# Output of a DFT surrogate for known or invented materials (not calculations)

1. TbAsO₄ (No. 141): ML-r²SCAN shifted to the HSE06 gap Δn(589 nm) 0.098
2. C₁₁H₆Cl₂FN (No. 2): ML-r²SCAN+rVV10 shifted to the HSE06 gap Δn(589 nm) 0.59
3. Rb2TiOS2 (C2/c): ML-r²SCAN shifted to the HSE06 gap Δn(589 nm) 0.42
4. Ag₂ZnSiSe₄ (No. 31): ML-r²SCAN shifted to the HSE06 gap Δn(589 nm) 0.142
5. NaKGeSeS₂ (No. 12): ML-r²SCAN+rVV10 shifted to the HSE06 gap Δn(589 nm) 0.200
6. C₁₃H₂₄OS₂ (No. 4): ML-r²SCAN+rVV10 shifted to the HSE06 gap Δn(589 nm) 0.055
7. Li₂NpSnCl₈ (No. 2): ML-r²SCAN+rVV10 shifted to the HSE06 gap Δn(589 nm) 0.185
8. Na3La2Sc2Ag3N6O24 (P-1): ML-r²SCAN shifted to the HSE06 gap Δn(589 nm) 0.086
9. Na₂Sc₂PaS₆ (No. 12): ML-r²SCAN+rVV10 shifted to the HSE06 gap Δn(589 nm) 0.48
10. SrCu₂S₂ (No. 164): ML-r²SCAN shifted to the HSE06 gap Δn(589 nm) 0.081
11. CuMg₂F₆ (No. 136): ML-r²SCAN shifted to the HSE06 gap Δn(589 nm) 0.0172
12. Rb(IF5)2(HF2) (I4/mcm): ML-r²SCAN shifted to the HSE06 gap Δn(589 nm) 0.054
13. GaTlSe₃ (No. 14): ML-r²SCAN shifted to the HSE06 gap Δn(589 nm) 0.32
14. Sr₄FeN₄ (No. 2): ML-r²SCAN shifted to the HSE06 gap Δn(589 nm) 0.72
15. C₁₈H₃₄CoN₄O₁₄ (No. 2): ML-r²SCAN+rVV10 shifted to the HSE06 gap Δn(589 nm) 0.27
16. K₄CdNb₅O₁₅Cl (No. 75): ML-r²SCAN shifted to the HSE06 gap Δn(589 nm) 0.041